Approximate values: calculated results with some random noise added.

In the case of F-43m TiPtSn(110) on P3121 Te(10-10), the valence band lineup (TiPtSn measured from Te) from approximate r2SCAN+rVV10 with HSE06 band edges is -0.39 eV.
The value we adopt for the approximate r2SCAN with HSE06 band edges hole barrier height of the β-Ga₂O₃ (010)/VPt₃ interface (remark: this method failed its lab check) is 4.56 eV.
The approximate HSE06 data give the binding energy of the complex for neutral pair from neutral constituents (energy released on pairing) for the F_O-V_N complex in Si₂N₂O (Cmc2₁) (remark: F_O–v_N(0) can rearrange into a lower defect; F_O–v_N can rearrange into a lower defect; the host may rearrange around F_O(0); v_N(0) can rearrange into a lower defect; v_N can rearrange into a lower defect) as 2.4 eV.
The approximate HSE06 + spin-orbit coupling data give the valence band lineup (AlAs measured from GaAs₀.₆₈₇₅P₀.₃₁₂₅) for the AlAs/GaP₀.₃₁₂₅As₀.₆₈₇₅ heterojunction, (001) orientation, at the in-plane lattice constant of GaAs as -0.51 eV.
With the approximate HSE06 functional, the binding energy of the complex for C_N× + V_N•• ⇌ (C_N–V_N)•• (energy released on pairing) for the C_N-V_N complex in α-GaN works out to about 1.1 eV.
Property: energy of the highest saddle point for an impurity jump; system: Ga migration by the vacancy mechanism in AlAs (F-43m, zinc-blende, on Al's site, paired with a vacancy of Al, charge -3); approximate HSE06 value: 1.88 eV.
Property: transfer energy from bulk Si to bulk Ge; system: N replacing Ge or Si at the interface between Ge and the Si(001) substrate (1.69 x 10^14 cm^-2) (remark: another sort of site lies lower); approximate HSE06 value: about 0.49 eV.
The approximate HSE06 value of the (2−/3−) thermodynamic transition level below the conduction band edge for the Oᵢ-Oᵢ complex in quartz (SiO₂) (P3₂21) (remark: O_i–O_i(-3) is lower with its parts further apart; O_i–O_i(-3) may not be converged) is about 0.85 eV.
If you need the minimum energy found with respect to the nearest pair for charge 0 and defect–defect distance 5.45 Å for the Ga_Si-N_Si complex in diamond cubic Si (Fd3̄m), approximate r²SCAN gives 1.07 eV.
Result for the CaTiSiO₅ (100)/cubic GeTe (111) interface, approximate r2SCAN+rVV10 level, separation work: 0.4 J/m2.
Approximate r²SCAN predicts the upper-bound estimate of the three-dimensional migration energy barrier for W hopping between interstitial positions in GeO₂ (P3₁21, α-quartz, 2+ charge state) (remark: r2SCAN's barrier changed by +0.51 eV from the smaller supercell to the larger, so it may not be converged in the cell's size; In r2SCAN a form with the displaced host atom further from the guest, or the host further rearranged, lies up to 0.1 eV below the lowest compact form) to be about 2.16 eV.
System: Mg hopping between interstitial positions in BN (F4̄3m, zinc-blende, 2+ charge state); functional: approximate HSE06; E_mig for 3D diffusion: about 1.0 eV.
With the approximate PBE0 functional, the binding energy of the complex for Al_Si′ + Sn_Si′ ⇌ (Al_Si–Sn_Si)′′ (energy released on pairing) for the Al_Si-Sn_Si complex in quartz (SiO₂) (P3₂21) (remark: some electrons of Al_Si–Sn_Si(-2) may be the host's own) works out to -0.8 eV.
Method: approximate r2SCAN+rVV10 with HSE06 band edges; property: conduction band lineup (ZrSe₂ measured from WSTe); structure: ZrSe2 on WSTe (remark: unreliable, as it has next to no gap); value: -1.19 eV.
For Cr hopping between interstitial positions in BN (P6₃/mmc, hexagonal, 1+ charge state, unpaired electrons: 5), the (0 0 1) in-plane migration barrier expected from approximate r²SCAN is about 0.3 eV.
We consider Ca on Al's site next to Ca on Al's site in alpha-Al2O3 (R-3c), for which the approximate HSE06 binding energy of the complex for Ca_Al′ + Ca_Al′ ⇌ (Ca_Al–Ca_Al)′′ (energy released on pairing) is -0.83 eV.
